Rough figures, taken from calculations and perturbed at random.

This section concerns a Σ7(123) grain boundary in Ir with Cl for its tight atom, whose segregation energy per point defect in approximate r²SCAN (Ansatz, relaxing) is -1.68 eV.
The approximate r2SCAN meta-GGA result for the segregation energy per point defect of a Σ5(310) copper grain boundary with carbon occupying interstitial position 2 is about -0.23 eV.
Approximate r²SCAN (VASP, on a learned potential's structure, coarse mesh) puts the segregation energy per point defect for a (10-11) grain boundary in Ru with C in hole 1 and C in hole 3 at -0.67 eV.
Q: What is the approximate LDA (VASP, on a learned potential's structure) segregation energy per point defect for a (10-11) grain boundary in Ru with C in hole 3 and C for its tight atom? A: about -0.6 eV.
[approximate r2SCAN meta-GGA] The segregation energy per point defect for a Σ13(510) Rh grain boundary with B at interstitial site 3 and B substituted at the tight site is -1.03 eV.
If approximate LDA (VASP, on a learned potential's structure, grain ang: 14, relaxed ang: 3) is used for Ru (10-14) GB structure 2 with O_i at site 2, the resulting segregation energy per point defect is -2.62 eV.
The short answer is that the approximate r²SCAN (Ansatz, on a learned potential's structure, mesh ang: 32) segregation energy per point defect for a Σ3(110) twist grain boundary in Mo with S substituted at the loose site is about -0.93 eV.
The approximate r2SCAN meta-GGA number for the segregation energy per point defect of the 4-fold supercell of a Σ3(111) cobalt boundary whose tight-site atom is replaced by C is 1.17 eV.
